These calculated values have been blurred a little, so none is exact

| Formula | System | Theory | Trap level Et − Ev (2-/3-) [eV] |
|---|---|---|---|
| baddeleyite-type HfO2 | Ti_Hf–N_O center | approximate hybrid DFT (HSE06) | 5.96 |